Estimated by a model fitted to DFT

crystal	symmetry	case	theory	remark	result
polar orthorhombic hafnium(IV) oxide	Pca21, No. 29	calcium-manganese pair (Ca_Hf–Mn_Hf)	ML-estimated HSE06	shallow levels aren't counted	charge-state transition level (-2/-3) referenced to the VBM 2.51 eV
m-zirconium(IV) oxide	-	germanium-zirconium pair (Ge_Zr–Zr_i)	ML-HSE06	shallow levels aren't counted	charge-state transition level (+4/+2) referenced to the VBM 2.61 eV
bixbyite diindium trioxide	Ia-3, No. 206	selenium-copper pair (Se_O–Cu_i)	surrogate HSE06	shallow levels aren't counted	charge-state transition level (+2/+1) referenced to the VBM 1.4 eV
cubic boron monoarsenide	F-43m, No. 216	indium-magnesium pair (In_B–Mg_B)	ML-HSE06	shallow levels aren't counted	charge-state transition level (0/-1) referenced to the VBM 0.21 eV
4H-SiC	P63mc	Ag on C's site next to interstitial F	ML-estimated HSE06	shallow levels aren't counted	charge-state transition level (0/-1) referenced to the VBM 1.55 eV
antiferrodistortive strontium titanium trioxide	-	pair made of nitrogen on the oxygen site and vanadium in an interstitial position	ML-HSE06	shallow levels aren't counted	charge-state transition level (+5/+4) referenced to the VBM 1.38 eV
cubic yttrium sesquioxide	-	arsenic-iron pair (As_O–Fe_i)	ML-predicted HSE06	shallow levels aren't counted	charge-state transition level (+1/0) referenced to the VBM 2.88 eV
β-gallium sesquioxide	-	pair made of germanium on the gallium site and vanadium in an interstitial position	surrogate HSE06	shallow levels aren't counted	charge-state transition level (+2/+1) referenced to the VBM 3.55 eV
HfSiO4	I41/amd	C on Si's site next to Nb on Si's site	ML-predicted HSE06	shallow levels aren't counted	charge-state transition level (0/-1) referenced to the VBM 5.31 eV
wurtzite aluminium nitride	-	niobium-scandium pair (Nb_Al–Sc_Al)	ML-estimated HSE06	shallow levels aren't counted	charge-state transition level (0/-1) referenced to the VBM 5.12 eV
alpha-aluminum(III) oxide	R-3c, No. 167	lithium-chlorine pair (Li_Al–Cl_i)	ML-estimated HSE06	shallow levels aren't counted	charge-state transition level (-2/-3) referenced to the VBM 5.49 eV
rutile (titanium(IV) oxide)	-	magnesium-strontium pair (Mg_Ti–Sr_Ti)	ML-estimated HSE06	shallow levels aren't counted	charge-state transition level (-2/-4) referenced to the VBM 0.98 eV